Within ML-HSE06, Sc3InSe6 in C2/c, monoclinic is found to have an estimated bandgap of 1.47 eV.

Within ML-r2SCAN+rVV10 with HSE06 band edges, Pm-3m BaZrO3(110) on Fm-3m LaN(100) is found to have a valence band step from LaN to BaZrO3 of -3.05 eV.

Within ML-r2SCAN, GeC in P63mc (temperature: 300) is found to have a κ_L (avg., isotopically pure, 300 K, r2SCAN-BTE) of 315 W/m-K.

Within ML-r2SCAN+rVV10, RbScCdTe3 in Cmcm, orthorhombic is found to have an electron effective mass of 0.94 m_0.

An indium antisite on the boron site in InGaB2As2P2 in Cc, monoclinic (defect formation energy minimized over growth conditions) was studied in ML-r2SCAN+rVV10 with HSE06 band edges (remark: further charges may be stable), where its formation energy (E_F = E_g/2) equals 0.83 eV.

DyZr2Si3 in P-3m1, trigonal was studied in ML-PBEsol + SOC, where its intrinsic resistivity at 300 K equals 26.6 uOhm cm.

The Cu_Cd + Cd_Cu antisite pair in CuCd3 in P6_3/mmc, hexagonal (charge: 0) was studied in ML-r2SCAN, where its antisite pair formation energy (nearby sites) equals 0.29 eV.

The (11-20) facet of AlTe2 in P6/mmm, hexagonal was studied in ML-r2SCAN+rVV10, where its surface energy γ equals 0.18 J m⁻².

aluminum in ruthenium at 900 K was studied in ML-r2SCAN, where its grain boundary segregation free energy equals -0.36 eV.

cubic TiRu(110) on orthorhombic inverse perovskite Sr3SiO(100) was studied in ML-r2SCAN+rVV10 with HSE06 band edges (remark: this method failed a lab check), where its n-SBH equals 0.68 eV.

Within ML-r2SCAN, Fr3NaNb2P2O12 in P-1, triclinic is found to have a formation energy per atom of -2.59 eV/atom.

Mo2N in P6_3/mmc, hexagonal was studied in ML-r2SCAN, where its intrinsic resistivity at 300 K equals 25.3 uOhm cm.

LiLa2Se3 in P-3m1, trigonal was studied in ML-r2SCAN+rVV10, where its Drude plasma energy ħΩ_p equals 2.48 eV.

CoAl in contact with CdS(000-1) was studied in ML-r2SCAN with HSE06 band edges (remark: this method failed a lab check), where its n-SBH equals 0.29 eV.

a SiO2(100) [I-42d]/rhombohedral MgPdF6(11-20) junction was studied in ML-r2SCAN+rVV10 with HSE06 band edges, where its valence band step from MgPdF6 to SiO2 equals 1.20 eV.

Within ML-r2SCAN with HSE06's shift, glassy Ge–Te–Se (7 at.% Ge, 14 at.% Te and 79 at.% Se) (remark: a learned potential made the glass; this method failed a lab check) is found to have an estimated Tauc band gap of 1.20 eV.